formula  space group  case  method  remark  result
BaZrO3/PbSnO3, strained to PbSnO3 (001)  -  -  an ML model of a dielectric-dependent hybrid + spin-orbit coupling  this method failed a lab check  valence-band offset (first layer minus the second layer) -0.90 eV
MoO4Sr  P2_1/c, monoclinic  N_O  ML-r²SCAN with HSE06 band edges  further charges may be stable  charge-state transition level (0/1-) referenced to the VBM 2.56 eV
C6H11I3N2  Cmm2  (010) surface, from the bulk band edges  ML-DFT (r2SCAN)  -  ionisation energy 5.28 eV
GeS16W7  P-43n, cubic  -  ML-hybrid DFT (HSE06)  -  predicted bandgap energy 0.51 eV